A machine-learned model estimated all of the following values to approximate the stated functional; they are not calculations or measurements. Some random noise has been added.

Result for In on Zr's site next to interstitial Cl in monoclinic ZrO2 (P21/c), surrogate HSE level, pairing energy for neutral pair from neutral constituents (> 0 is attractive): about 0.5 eV.
With exchange and correlation described by surrogate HSE, the stepwise interstitial binding energy for a single Ti interstitial added to the NV cluster in diamond-cubic Ge (Fd-3m) (remark: all defects neutral) is 4.5 eV.
The short answer is that the surrogate r²SCAN segregation energy (negative when the best interface site is more stable than a site inside the semiconductor) for interstitial Na at the SiGe(110) face beneath a layer of Ir (remark: an idealized interface) is -1.9 eV.
In the surrogate r²SCAN description of a single Fe interstitial located at the Ge(110)/VGe2 (CrSi2 type) boundary (remark: an idealized interface), the dopant segregation energy is about -2.9 eV.
Q: What is the surrogate HSE binding energy of the complex (energy cost of separating the pair) for neutral pair from neutral constituents for Pdᵢ-As_Si in diamond cubic Si (Fd3̄m)? A: 0.5 eV.
For interstitial Mo attached to the SnV cluster in diamond-cubic Ge (Fd-3m) (remark: all defects neutral), the surrogate HSE interstitial trapping energy is 2.2 eV.
For vanadium at an interstitial site attached to a cluster of two Se substituted next to a vacancy in diamond-cubic Ge (Fd-3m), surrogate HSE gives the trapping energy (energy released when the neutral cluster binds one more neutral interstitial) as 2.7 eV.
